Machine-learning estimates, not calculations

cubic TiC(100)/cubic ScAl3(100) interface by estimated r2SCAN+rVV10 → work of separation 2.3 J/m²